# ML estimates for known or invented materials (not first-principles results)

Task: estimate the ML-DFT (r2SCAN) result for orthorhombic SrAg$_2$GaAu (Imm2).
Answer: imaginary dielectric function ε$_2$ (interband only) at 1.5 eV 22.4